# A fitted model's guesses

ML-r2SCAN+rVV10 with HSE06 band edges run on I4/mmm MoSi2(001) on P-4m2 HgCdTe2(001) [zincblende (100)] (remark: this method failed a lab check) finished: p-type Schottky barrier = 0.69 eV
ML-r2SCAN+rVV10 with HSE06 band edges run on Ca₂Si(100) contacted by NiAl(110) (remark: this method failed a lab check) finished: p-type Schottky barrier = 0.24 eV
ML-r2SCAN+rVV10 with HSE06 band edges run on P63/mmc Ti3Al(0001) on P-4m2 CdZnTe2(100) [zincblende (110)], fit 4 (remark: this method failed a lab check) finished: p-type Schottky barrier = 1.27 eV
ML-r2SCAN+rVV10 with HSE06 band edges run on PdP₂O₆(010) contacted by NiMnSb(111) (remark: this method failed a lab check) finished: p-type Schottky barrier = 2.05 eV
ML-r2SCAN+rVV10 with HSE06 band edges run on Fm-3m Al(111) on Fm-3m Cs2ZrCl6(100) (remark: this method failed a lab check) finished: p-type Schottky barrier = 3.21 eV
ML-r2SCAN+rVV10 with HSE06 band edges run on P63/mmc Mo2GaC(0001) on P63/mmc BN(0001) (remark: this method failed a lab check) finished: p-type Schottky barrier = 3.32 eV
ML-r2SCAN+rVV10 with HSE06 band edges run on BaCu₂S₂(001) contacted by NbSe₂(0001) (remark: this method failed a lab check) finished: p-type Schottky barrier = 0.64 eV
ML-r2SCAN+rVV10 with HSE06 band edges run on Nd₂O₂Se(0001) contacted by Ti₂GaC(0001) (remark: this method failed a lab check; 4f levels left out) finished: p-type Schottky barrier = 2.66 eV
ML-r2SCAN+rVV10 with HSE06 band edges run on MgTe₂(100) contacted by TiSi₂(021) (Cmcm) (remark: this method failed a lab check) finished: p-type Schottky barrier = 0.67 eV
ML-r2SCAN+rVV10 with HSE06 band edges run on V₂Se₉(110) contacted by YSi(010) (remark: this method failed a lab check) finished: p-type Schottky barrier = 0.87 eV
ML-r2SCAN+rVV10 with HSE06 band edges run on CuAlSe₂(110) contacted by As(0001), coincidence cell 3 (remark: this method failed a lab check) finished: p-type Schottky barrier = 1.21 eV
ML-r2SCAN+rVV10 with HSE06 band edges run on InGaP₂(001) [zincblende (100)] contacted by CoAl(110) (remark: this method failed a lab check) finished: p-type Schottky barrier = 0.93 eV
ML-r2SCAN+rVV10 with HSE06 band edges run on Sr₃V₂O₈(011̄2) contacted by Mo₅Si₃(110) (remark: this method failed a lab check) finished: p-type Schottky barrier = 4.38 eV
ML-r2SCAN+rVV10 with HSE06 band edges run on Rb₂PtS₂(011) contacted by In(101) (remark: this method failed a lab check) finished: p-type Schottky barrier = 1.31 eV
ML-r2SCAN+rVV10 with HSE06 band edges run on ScVO₄(100) contacted by Ni(111) (remark: this method failed a lab check) finished: p-type Schottky barrier = 3.68 eV
ML-r2SCAN+rVV10 with HSE06 band edges run on CaMgC₂O₆(101̄4) contacted by Hf₃Te₂(001) (remark: this method failed a lab check) finished: p-type Schottky barrier = 3.84 eV